Learned estimates of DFT results for known or invented materials (not simulated directly).

[ML-r2SCAN meta-GGA] a-Se₀.₆₄Ge₀.₃₂Sb₀.₀₄ (remark: a learned potential made the glass): static relative permittivity = 10.1
[ML-r2SCAN meta-GGA] a-Al₀.₅₈Sr₀.₄₂O₁.₂₉ (remark: a learned potential made the glass): static relative permittivity = 10.3
[ML-r2SCAN meta-GGA] a-B₀.₅₈Mg₀.₄₂O₁.₂₉ (remark: a learned potential made the glass): static relative permittivity = 6.40
[ML-r2SCAN meta-GGA] a-Zr₀.₃₅La₀.₃₄Hf₀.₃₁O₁.₈₃ (remark: a learned potential made the glass): static relative permittivity = 23.0